Surrogate-model predictions

surrogate HSE06 gives a complex of an In_Hf substitution and silicon substituting for hafnium in HfO2 [Pca21] (remark: shallow levels aren't counted) a position of the -1/-2 level above the VBM of 5.18 eV.
ML-predicted HSE06 gives a Ca_Zr substitution next to phosphorus substituting for zirconium in HfZrO4 [Pc] (an ordered alloy) (remark: shallow levels aren't counted) a transition level below conduction band (+1/-1) of 4.31 eV.
surrogate r2SCAN gives Pd_i in charge state +3 in hexagonal La2O3 a diffusion barrier of 1.39 eV.
ML-estimated HSE06 gives Mg on Be's site next to Y on Be's site in α-BeO (remark: shallow levels aren't counted) an energy of the -1/-3 transition above the valence band top of 9.12 eV.
ML-predicted HSE06 predicts that the In_Zr-Se_O complex in monoclinic ZrO2 (remark: shallow levels aren't counted) has a position of the +1/-1 level above the VBM of 1.91 eV.
ML-HSE06 gives F in place of one Si atom paired with Ti at a Si site in 4H-SiC (remark: shallow levels aren't counted) a ε(0/-1) − E_V of 2.05 eV.
estimated HSE06 predicts that the C_In substitutional defect next to Si substituting for In in zinc-blende InP has a binding energy (Fermi level at the valence band's top) of -0.07 eV.
ML-predicted HSE06 gives the nearest-neighbour pair of W substituting for Sr and K on the Sr sublattice in tetragonal SrTiO3 a binding energy (positive if they attract) (K_Sr(-1) + W_Sr(+1) → K_Sr–W_Sr(0)) of 0.05 eV.
ML-r2SCAN predicts that interstitial B in the -1 charge state in YF3 (orthorhombic) has a kinetic barrier to long-range diffusion of 1.07 eV.
ML-predicted HSE06 gives the V_O defect in the first coordination shell of the P-on-Al substitution in α-Al2O3 (remark: shallow levels aren't counted) a -3/-4 level relative to the VBM of 7.3 eV.
estimated HSE06 gives Sb on Al moving with a neighbouring V_Al in charge state -1 in AlAs (zinc-blende) a migration barrier of 2.13 eV.
ML-predicted HSE06 gives an Y atom occupying a Ga site beside Ca in place of one Ga atom in beta-Ga2O3 (remark: shallow levels aren't counted) a 0/-1 level, VBM-referenced of 0.85 eV.